Approximate values from a learned model for known or invented materials:

Sb3AsSe6 (space group Pmc21) was studied in ML-r²SCAN and r²SCAN+rVV10, where its clamped-ion dielectric permittivity ε(∞) equals 16.1.
the junction between CdTe and CdTe0.4375Se0.5625, (110) orientation, at the in-plane lattice constant of In0.75Al0.25Sb was studied in ML-HSE06+SOC (remark: this method failed a lab check), where its conduction band lineup (CdSe0.5625Te0.4375 measured from CdTe) equals -0.58 eV.
Within ML-r²SCAN with HSE06 band edges, As substituting for N (As_N) in YSi3N5 (space group P212121, #19) (under the most favorable growth conditions for the defect) (remark: further charges may be stable) is found to have a formation energy for E_F in the middle of the band gap of 2.84 eV.
The Mg–Mo antisite pair in MoMgSe4 (space group P2/c, #13) (charge: 0) was studied in ML-r²SCAN, where its E_f (close antisite pair) equals 1.56 eV.
H13SBr8N8ClO3 (space group P212121, #19) was studied in ML-r²SCAN+rVV10, where its m_e* equals 3.4 m₀.
H3Zn2PaO6 (space group C2/m, #12) was studied in ML-r²SCAN, where its predicted bandgap energy equals 3.08 eV.
The (001) surface of PdPtHg2Bi2 (space group P-1) was studied in ML-r²SCAN+rVV10, where its vacuum work function equals 4.30 eV.
AuW4N2 (space group P63/mmc, #194) was studied in ML-r²SCAN, where its predicted bandgap energy equals 0.00 eV.
The (10-14) facet of iron tungstate (space group R-3m, #166) was studied in ML-r²SCAN, where its surface energy per unit area equals 0.47 J/m².
Within ML-r²SCAN+rVV10, the Ag (110)/1L-MoSi2N4 junction is found to have an unrelaxed work of adhesion of 0.43 J/m².
Within ML-r²SCAN+rVV10, Pb (111) bonded to rutile-type ZnF2 (100) (remark: this method failed a lab check) is found to have a work of separation of 0.28 J/m².
Within ML-r²SCAN, crystalline TaBaN2 on amorphous HfO2 (remark: a learned potential made the glass; this method failed a lab check) is found to have a metal gate effective work function of 3.40 eV.
CuAl2 (211) deposited on CrO2 (101) was studied in ML-r²SCAN+rVV10 (remark: this method failed a lab check), where its work of separation equals 3.53 J/m².
crystalline TiCa on amorphous HfSiO4 was studied in ML-r²SCAN (remark: a learned potential made the glass), where its unrelaxed W_sep equals 3.24 J/m².
Within ML-r²SCAN+rVV10, Pa-3 CoS2(100) on Fm-3m Rb2PbCl6(111) (remark: this method failed a lab check) is found to have a work of separation of 0.53 J/m².
Within ML-r²SCAN, the Pd5In3/InGaP2 (001) metal-semiconductor junction is found to have an interfacial energy σ of 0.73 J/m².